At the ML-r2SCAN meta-GGA level, ordered NiGa0.25Al0.75 in Im-3m, #229 shows a ΔH_f of -0.60 eV atom⁻¹. At the ML-r2SCAN+rVV10 level, ordered Ba0.5Ca0.5LaSmCuO5 in P-1, #2 shows a valence-band hole effective mass of 2.32 m0.